compound & symmetry & system & method & remark & result \\
\hline
LaRuRhAs2 & I-4m2 & (001) surface & ML-RPBE & - & energy of nitrogen adsorption with the revised Perdew–Burke–Ernzerhof (RPBE) functional 0.3 eV \\
Nb10PtSi5 & I422 & - & ML-DFT (r2SCAN) & - & incompressibility 210 GPa \\
tetragonal Fe2 Mo3 & I4/mmm, No. 139 & (101) surface & ML-DFT (r2SCAN) & - & γ$_{surf}$ 2.9 J/m2 \\
film of tetragonal PbTiO$_3$(100) on B2 HoRh(110) & - & - & ML-r2SCAN+rVV10 & this method failed a lab check & interfacial work of separation 2.3 J/m2 \\
KDP (KH$_2$PO$_4$) & I$\bar{4}$2d, No. 122 & (102) surface & ML-DFT (r2SCAN) & - & γ$_{surf}$ 0.3 J/m2 \\
Ta3Al2Si3Bi3RuO23 & C2 & - & ML-DFT (r2SCAN) & - & predicted E$_{gap}$ 1.0 eV \\
monoclinic B8 Cr1 V1 & P2/m, No. 10 & (001) surface & ML-RPBE & - & energy of nitrogen adsorption with the revised Perdew–Burke–Ernzerhof (RPBE) functional -0.6 eV \\
Li3InGa2Se6 & I-4 & - & ML-r2SCAN+rVV10 & - & mean κ$_{lat}$ at room temperature with no phonon–isotope scattering (r2SCAN phonon BTE) 6 W/mK \\
RhSi/F-terminated diamond(001) & - & - & ML-DFT (r2SCAN) & - & interfacial energy per unit area (γ$_{int}$) -2.4 J/m2 \\
tetragonal Al2 Be1 Ge1 N4 & I$\bar{4}$2m, No. 121 & - & ML-r2SCAN+rVV10 & - & mean κ$_{lat}$ at room temperature with no phonon–isotope scattering (r2SCAN phonon BTE) 97 W/mK \\
monoclinic N4 Si1 Ti2 & C2/m, No. 12 & titanium interstitial ($\mathrm{Ti_{i}}$) & ML-hybrid DFT (HSE06) & further charges may be stable & (+/0) level relative to the valence band maximum 1.6 eV \\
HfSiS/GaTe monolayer junction & - & - & ML-r2SCAN+rVV10 & - & unrelaxed work of separation W$_{sep}$ 0.3 J/m2 \\
amorphous In$_{10}$Si$_{28}$Te$_{62}$ (at.%) & - & - & ML-r2SCAN+rVV10 & a learned potential made the glass & mass density (ρ) 4.6 g/cc \\
triclinic Ag6 Ca3 F28 Se1 Zr3 & P$\bar{1}$, No. 2 & - & ML-hybrid DFT (HSE06) & - & ion-clamped dielectric constant 2.6 \\
orthorhombic Cs1 Ga2 & Imma, No. 74 & - & ML-DFT (r2SCAN) & - & enthalpy of formation -0.2 eV/atom \\
amorphous Nb86La14 oxide & - & - & ML-r2SCAN+rVV10 & a learned potential made the glass & mass density (ρ) 4.6 g/cc \\